Estimated by a model fitted to DFT

Formula & Method & Remark & Result \\
\hline
Rh(111) bonded to LiAlO$_2$(100) & ML-r2SCAN+rVV10 & this method failed a lab check: a work of adhesion's change between two substrates & separation work 0.77 J/m^2 \\
tetragonal OsAl$_2$(110) on a hexagonal SrAgP(10-10) substrate & ML-r2SCAN+rVV10 & - & ideal work of separation (W$_{sep}$) 1.4 J/m^2 \\
cubic Ir(100) on a hexagonal LaGa$_2$(10-12) substrate & ML-r2SCAN+rVV10 & - & ideal work of separation (W$_{sep}$) 4.05 J/m^2 \\
I4/mmm Gd2BiO2(001) on P-3m1 PtSe2(0001) & ML-r2SCAN+rVV10 & - & ideal work of separation (W$_{sep}$) 2.22 J/m^2 \\
tetragonal InBi(001) on an orthorhombic SrRuO$_3$(010) substrate & ML-r2SCAN+rVV10 & - & ideal work of separation (W$_{sep}$) 0.8 J/m^2 \\
cubic Rb$_2$Se(110) on a tetragonal ZnF$_2$(100) substrate & ML-r2SCAN+rVV10 & - & ideal work of separation (W$_{sep}$) 0.82 J/m^2 \\
cubic LiZn(110) on a tetragonal Mg$_2$NF(001) substrate & ML-r2SCAN+rVV10 & this method failed a lab check: work of separation & ideal work of separation (W$_{sep}$) 0.97 J/m^2 \\
P63/mmc Ti2AlC(0001) on Fm-3m GeTe(100) & ML-r2SCAN+rVV10 & this method failed a lab check: work of separation & ideal work of separation (W$_{sep}$) 3.31 J/m^2 \\
Cmcm LaRh(111) on Pm-3m SrMg(100) & ML-r2SCAN+rVV10 & - & ideal work of separation (W$_{sep}$) 1.61 J/m^2 \\
P4/mbm Nb3B2(100) on P-3m1 CaMg2Bi2(10-11) & ML-r2SCAN+rVV10 & this method failed a lab check: work of separation & ideal work of separation (W$_{sep}$) 1.71 J/m^2 \\
cubic AuZn(110) on a tetragonal HgCdTe$_2$(001) [zincblende (100)] substrate & ML-r2SCAN+rVV10 & this method failed a lab check: work of separation & ideal work of separation (W$_{sep}$) 0.68 J/m^2 \\
cubic RbBr(110) on a rhombohedral ScBO$_3$(10-11) substrate & ML-r2SCAN+rVV10 & - & ideal work of separation (W$_{sep}$) 0.46 J/m^2 \\
TaN(10-10) [P-6m2] on a tetragonal Ta$_4$N$_5$(100) substrate & ML-r2SCAN+rVV10 & - & ideal work of separation (W$_{sep}$) 2.01 J/m^2 \\
orthorhombic Sr$_2$PdO$_3$(101) on a monoclinic Ga$_2$Se$_3$(010) substrate & ML-r2SCAN+rVV10 & - & ideal work of separation (W$_{sep}$) 1.13 J/m^2 \\
Na(110) bonded to α-cristobalite-structured SiO$_2$(101) & ML-r2SCAN+rVV10 & this method failed a lab check: a work of adhesion's change between two substrates & separation work 0.35 J/m^2 \\
hexagonal AlTi$_4$N$_3$(0001) on a hexagonal Sr(0001) substrate & ML-r2SCAN+rVV10 & - & ideal work of separation (W$_{sep}$) 2.13 J/m^2 \\